Task: estimate the ML-r2SCAN and r2SCAN+rVV10 result for Tl2Ag2ThS4 in C2/m.
Answer: ε_∞ 7.5